Machine-learning estimates, not calculations

zinc-blende GaSb, Y_Ga-O_i pair
functional: ML-predicted HSE06
binding energy with the Fermi level at mid-gap: 0.29 eV

wurtzite BeO, C_O-In_Be pair
functional: surrogate HSE06
remark: shallow levels aren't counted
ε(+1/0) above the valence band maximum: 3.12 eV

monoclinic ZrO2 (space group P21/c), interstitial K paired with a Ni_i interstitial
functional: ML-estimated HSE06
complex binding energy for total charge +1: 0.2 eV

MgO (space group Fm-3m), I atom at an interstitial site carrying total charge -1, rock-salt
functional: ML-estimated r2SCAN
migration barrier: 1.69 eV